Machine-learning estimates, not calculations

With ML-r²SCAN+rVV10, we obtain for P6/mmm NbAu2(10-11) on C2/m TaAs2(20-1) a work of separation of 2.48 J/m2.
With ML-r²SCAN+rVV10, we obtain for hcp Lu (0001) covered by tetragonal MnAl (001) a work of separation of 3.36 J/m2.
Calculations on cubic SrSe (100) covered by tetragonal BaO₂ (001) with ML-r²SCAN+rVV10 yield a work of separation of 0.45 J/m2.
With ML-r²SCAN+rVV10, we obtain for L10 NbIr (110) covered by L12 ScRh₃ (111) a work of separation of 4.94 J/m2.